{"formula": "SnLaF7", "sg": "P21/c, monoclinic", "case": "300 K", "xc": "ML-r²SCAN", "median speed (heat carriers) [km/s]": 2.21}
{"formula": "Y3AgIr3S8", "sg": "R-3m", "xc": "ML-r²SCAN", "width of hyperbolic range [eV]": 0.000}
{"formula": "Bi2O2(TeO4)", "sg": "Ccce", "case": "(011) surface", "xc": "ML-r²SCAN", "tensile surface stress averaged over directions [N/m]": -0.17}
{"formula": "Ni11FeGa7VTa2", "sg": "F-43m, cubic", "xc": "ML-r²SCAN", "interband ε2 (0.75 eV)": 42.8}
{"formula": "AlCuCa4", "sg": "C2/c, monoclinic", "xc": "ML-r²SCAN", "lowest plasma frequency [eV]": 2.22}
{"formula": "SnRh2La3", "sg": "P4/mmm, tetragonal", "xc": "ML-r²SCAN", "elastic constant (C44) [GPa]": 13.7}
{"formula": "VN", "sg": "Fm-3m", "xc": "ML-r²SCAN", "magnetic moment [μB/atom]": 0.000}
{"formula": "InV5", "sg": "P4/mmm, tetragonal", "xc": "ML-r²SCAN", "interband ε2 (1 eV)": 34.7}
{"formula": "RhBO3", "sg": "R-3c, rhombohedral", "xc": "ML-r²SCAN", "ionic permittivity": 1.97}
{"formula": "ordered In0.5Ga0.5Sb", "sg": "I-42d, tetragonal", "xc": "ML-r2SCAN shifted to the HSE06 gap", "refractive index at 589 nm (across c)": 4.82}
{"formula": "Ga4Fe5Cr", "sg": "P4/mmm, tetragonal", "xc": "ML-r²SCAN", "daylight through a 10 nm film [%]": 22.3}
{"formula": "BiLaNa2Te4", "sg": "P2/m, monoclinic", "xc": "ML-r2SCAN shifted to the HSE06 gap + spin-orbit coupling", "birefringence at long wavelengths": 0.37}